{"formula": "monoclinic Ga4BaO7", "sg": "C2/c, monoclinic", "case": "Ba vacancy diffusion, ion charge: 2, path: the easiest", "xc": "ML-r²SCAN on a learned potential's paths", "activation barrier for hopping [eV]": 3.0}
{"formula": "hexagonal MoSi2", "sg": "P6422, hexagonal", "case": "interstitial Si diffusion, path: the easiest", "xc": "ML-r²SCAN on a learned potential's paths", "activation barrier for hopping [eV]": 0.7}
{"formula": "NdInO3", "sg": "P63cm", "case": "Nd migration by the vacancy mechanism, charge: 3, path: the easiest", "xc": "ML-HSE06 on a learned potential's paths", "activation barrier for hopping [eV]": 2.8}
{"formula": "orthorhombic BeGeN2", "sg": "Pna21, orthorhombic", "case": "Be vacancy diffusion, ion charge: 2, path: the easiest", "xc": "ML-HSE06 on a learned potential's paths", "activation barrier for hopping [eV]": 2.2}
{"formula": "monoclinic Bi2Te2Se", "sg": "Cc, monoclinic", "case": "Te vacancy diffusion, ion charge: 2, path: the easiest", "xc": "ML-r²SCAN+rVV10 on a learned potential's paths", "activation barrier for hopping [eV]": 1.1}
{"formula": "orthorhombic Tm2BaO4", "sg": "Cmcm, orthorhombic", "case": "interstitial O diffusion, ion charge: -2, path: the easiest", "xc": "ML-HSE06 on a learned potential's paths", "activation barrier for hopping [eV]": 0.4}
{"formula": "orthorhombic Al2ScN3", "sg": "Cmc21, orthorhombic", "case": "N vacancy diffusion, ion charge: -3, path: the easiest", "xc": "ML-r²SCAN on a learned potential's paths", "activation barrier for hopping [eV]": 1.8}
{"formula": "tetragonal Ni3IrSr2Ge4", "sg": "P-4m2, tetragonal", "case": "Sr vacancy diffusion, path: the easiest", "xc": "ML-r²SCAN on a learned potential's paths", "activation barrier for hopping [eV]": 2.4}